ML-r2SCAN+rVV10 predicts that Zn (0001) bonded to rock salt-type TiC (001) (remark: this method failed a lab check) has a work of separation of 1.53 J/m².

ML-r2SCAN+rVV10 predicts that Cu3Au(111) on TaN-ended Ta2N(−12−11) (ε-Fe2N structure) (remark: this method failed a lab check) has a work of separation of 3.26 J/m².

ML-r2SCAN+rVV10 gives Al (111) bonded to rhombohedral MoB2-type MoB2 (10−14) (remark: this method failed a lab check) a work of separation of 2.76 J/m².

ML-r2SCAN+rVV10 predicts that Li (110) bonded to fluorite-type CdF2 (110) (remark: this method failed a lab check) has a work of separation of 2.47 J/m².

ML-r2SCAN+rVV10 gives Ir(111) on YVO4(100) (zircon structure) (remark: this method failed a lab check) a work of separation of 0.88 J/m².

ML-r2SCAN+rVV10 gives K (110) bonded to monazite-type LaPO4 (001) (remark: this method failed a lab check) a work of separation of 0.46 J/m².

ML-r2SCAN+rVV10 predicts that CuPd (110) bonded to Ta-terminated ε-Fe2N-type Ta2N (10−11) (remark: this method failed a lab check) has a work of separation of 4.59 J/m².

ML-r2SCAN+rVV10 predicts that CuZn(110) on Ta-ended Ta2N(0001) (ε-Fe2N structure) (remark: this method failed a lab check) has a work of separation of 4.29 J/m².